Within ML-r2SCAN meta-GGA, Ba2LaSbO6 [P21/c] is found to have a static dielectric constant of 22.4.
Within ML-r2SCAN and r2SCAN+rVV10, Cs4BiSbO [I4mm] is found to have a static dielectric constant of 12.1.
Within ML-r2SCANh, Na2ZnSnO4 [Pc] is found to have a static dielectric constant of 6.04.
Ba4SiPH3O8 [C2] was studied in ML-r2SCANh, where its static dielectric constant equals 12.4.
Within ML-r2SCAN and HSE06, Li4ZnFeGe2S8 [Amm2] is found to have a static dielectric constant of 7.3.
LaSiTaO6 [P312] was studied in ML-r2SCAN meta-GGA, where its static dielectric constant equals 22.8.
InMg2AlSe4 [Pmn21] was studied in ML-r2SCAN meta-GGA, where its static dielectric constant equals 11.8.
Within ML-r2SCAN meta-GGA, Sr16HgHf7O32 [P2/m] is found to have a static dielectric constant of 22.1.
Hf9TaTlCu2B2O25 [P-4] was studied in ML-PBEsol+U, where its static dielectric constant equals 31.1.
Within ML-HSE06 hybrid DFT, La3GaO6 [Cmc21] is found to have a static dielectric constant of 17.1.
YBiCu2O2Se2 [P4mm] was studied in ML-r2SCAN meta-GGA, where its static dielectric constant equals 42.7.
BaPbI4O12 [P21] was studied in ML-r2SCAN meta-GGA, where its static dielectric constant equals 14.1.